Surrogate-model predictions

Task: estimate the surrogate HSE06 result for a nearest-neighbor pair of Mo replacing a Ti atom and Mg substituting for Ti in rutile TiO2 (space group P42/mnm).
Answer: binding energy (positive if they attract) (between neutral defects) 4.71 eV